ML-DFT-r2SCAN predicts that HfCr4Cu4Se12 (space group C2/m) has a zero point energy of 29.5 meV/atom.
ML-DFT-r2SCAN gives Sc3Pd2In4 (space group P-6) an elastic constant (C13) of 74 GPa.
ML-DFT-r2SCAN predicts that Bi2 Ge1 Pd8 (space group #71) has a permittivity at 633 nm (ε1) of -6.9.
ML-DFT-r2SCAN gives Al5 Ir1 (space group #65) a states at the Fermi level of 0.318 per eV per atom.